tungsten (110) on a tantalum disilicide (10−11) (C40 structure) substrate by ML-r²SCAN+rVV10 (remark: this method failed a lab check) → reversible work per unit area to separate the interface into two free surfaces 4.46 J/m^2
Pd(001) on Ta-ended TaN(10−11) (tungsten carbide structure) by ML-r²SCAN+rVV10 (remark: this method failed a lab check) → reversible work per unit area to separate the interface into two free surfaces 5.10 J/m^2
Sb(0001) on LaScO3(100) (orthorhombic perovskite structure) by ML-r²SCAN+rVV10 (remark: this method failed a lab check) → reversible work per unit area to separate the interface into two free surfaces 0.40 J/m^2
silver (001) on a bismuth oxide (010) (bismite structure) substrate by ML-r²SCAN+rVV10 (remark: this method failed a lab check) → reversible work per unit area to separate the interface into two free surfaces 0.59 J/m^2